Surrogate-model predictions

When a pair made of Hf-site Al and Hf-site Na in monoclinic hafnium oxide is calculated with ML-predicted DFT-HSE06 (remark: shallow levels aren't counted), the transition level above valence band (-1/-2) is 1.17 eV.